compound	functional	remark	energy of formation ΔEf [eV atom⁻¹]
a-Fe51Mo35Pt14	ML-r2SCAN	a learned potential made the glass	0.2
amorphous Ga40Sn31Zn29 oxide	ML-r2SCAN+rVV10	a learned potential made the glass	-1.8
melt-quenched amorphous La0.75Zr0.16Hf0.07Bi0.02O1.43N0.12	ML-r2SCAN+rVV10	a learned potential made the glass	-3.5
amorphous Si69Al18Zr13 oxide	ML-r2SCAN+rVV10	a learned potential made the glass	-3.1